Calculated results with some random noise added

monoclinic HfO2 (P21/c), nearest-neighbor pair of a H atom at an interstitial site and an In atom occupying a Hf site by approximate HSE06 -> binding energy associated with In_Hf(-1) + H_i(-1) → In_Hf–H_i(-2) -0.31 eV